Approximate values: calculated results with some random noise added.

Question: For HgxCd1−xS (x = 0.3125)/ZnS1−xTex (x = 0.75) on InP(001), what is the E_c(ZnS0.25Te0.75) - E_c(Hg0.3125Cd0.6875S) in approximate HSE06 with spin–orbit coupling? Answer: 1.5 eV.
With approximate HSE06 with spin–orbit coupling, the E_c(In0.8125Ga0.1875As) - E_c(In0.9375Ga0.0625As) for InxGa1−xAs (x = 0.9375)/InxGa1−xAs (x = 0.8125) on InAs(001) is -0.03 eV.
Q: What is the approximate HSE06 with spin–orbit coupling E_c(In0.5625Al0.4375As) - E_c(In0.5Ga0.5As) for InxGa1−xAs (x = 0.5)/InxAl1−xAs (x = 0.5625) on InP(001)? A: 0.72 eV.
With approximate dielectric-dependent hybrid with spin–orbit coupling, the E_c(Sr0.5Ca0.5SnO3) - E_c(Y0.5Bi0.5Al0.5Lu0.5O3) for Y0.5Bi0.5Al0.5Lu0.5O3/SrxCa1−xSnO3 (x = 0.5) on SrTiO3(001) (remark: this method failed a lab check: barrier for electrons) is about -0.94 eV.
The approximate HSE06 with spin–orbit coupling E_c(AlAs0.5Sb0.5) - E_c(In0.5Al0.5As) for InxAl1−xAs (x = 0.5)/AlAs1−xSbx (x = 0.5) on In0.9375Ga0.0625P(001) is about 0.43 eV.
Modelling ZnS1−xTex (x = 0.25)/germanium on Ge(110) (remark: this method failed a lab check: barrier for electrons) with approximate HSE06 with spin–orbit coupling, one finds that the E_c(Ge) - E_c(ZnS0.75Te0.25) is 0.2 eV.
Density functional theory with approximate HSE06 with spin–orbit coupling puts the E_c(Si0.53125Ge0.46875) - E_c(Si0.0625Ge0.9375) for Si1−xGex (x = 0.9375)/Si1−xGex (x = 0.46875) on Si0.25Ge0.75(001) at -0.31 eV.
